Estimates for ideal, clean interfaces

Q: What does ML-predicted r²SCAN+rVV10 give for a film of M-LiTa$_{3}$O$_{8}$ (110) on tetragonal InGaAs$_{2}$ (100) [zincblende (110)]?
A: The separation work is 0.42 J/m2.

Task: estimate the ML-predicted r²SCAN+rVV10 result for Pbcn Mo2C(010) on Pm-3m YbIn(110).
Answer: separation work 3.16 J/m2

Task: estimate the ML-predicted r²SCAN+rVV10 result for a film of hexagonal Ru (0001) on cubic Ca$_{3}$BiN (100) (remark: this method failed a lab check: work of separation).
Answer: separation work 1.87 J/m2

Task: estimate the ML-predicted r²SCAN+rVV10 result for Im-3m W(110) on Ima2 Ca2Ga2O5(110) (remark: this method failed a lab check: work of separation).
Answer: separation work 1.42 J/m2

Task: estimate the ML-predicted r²SCAN+rVV10 result for a film of L12 HfIr$_{3}$ (100) on cubic LiCl (100) (remark: this method failed a lab check: work of separation).
Answer: separation work 0.7 J/m2

Task: estimate the ML-predicted r²SCAN+rVV10 result for Pm-3m VIr3(100) on Pnma YScO3(100) (remark: this method failed a lab check: work of separation).
Answer: separation work 2.47 J/m2

Task: estimate the ML-predicted r²SCAN+rVV10 result for a film of rutile IrO$_{2}$ (100) on cubic YPd$_{3}$ (100).
Answer: separation work 3.38 J/m2

Q: What does ML-predicted r²SCAN+rVV10 give for a film of orthorhombic NiSi (111) on hexagonal Mg (10$\bar{1}$0)?
A: The separation work is 2.59 J/m2.

Q: What does ML-predicted r²SCAN+rVV10 give for a film of orthorhombic Ag$_{2}$SeO$_{4}$ (001) on rhombohedral RbTmO$_{2}$ (0001)?
A: The separation work is 0.52 J/m2.

Q: What does ML-predicted r²SCAN+rVV10 give for the VC (110)/Rh (001) interface (remark: this method has passed no lab check, and failed one on pairs that react)?
A: The ideal work of separation (W$_{sep}$) is 5.25 J/m2.

Task: estimate the ML-predicted r²SCAN+rVV10 result for a film of monoclinic Ta$_{6}$S (001) on cubic Ge (111) (remark: this method failed a lab check: work of separation).
Answer: separation work 3.37 J/m2

Q: What does ML-predicted r²SCAN+rVV10 give for a film of trigonal HfTe$_{2}$ (0001) on tetragonal WSi$_{2}$ (001)?
A: The separation work is 0.7 J/m2.

Task: estimate the ML-predicted r²SCAN+rVV10 result for a film of rhombohedral PdCoO$_{2}$ (01$\bar{1}$2) on fcc Au (110).
Answer: separation work 1.58 J/m2

Q: What does ML-predicted r²SCAN+rVV10 give for Im-3m K(110) on P63/mmc Ti2GaC(10-10)?
A: The separation work is 0.73 J/m2.

Q: What does ML-predicted r²SCAN+rVV10 give for the AlF$_{3}$ (10$\bar{1}$0)/Cu (111) interface (remark: this method failed a lab check: a work of adhesion's change between two substrates)?
A: The ideal work of separation (W$_{sep}$) is 0.23 J/m2.

Task: estimate the ML-predicted r²SCAN+rVV10 result for a film of orthorhombic NiSi (011) on trigonal CaZn$_{2}$As$_{2}$ (10$\bar{1}$1) (remark: this method failed a lab check: work of separation).
Answer: separation work 1.45 J/m2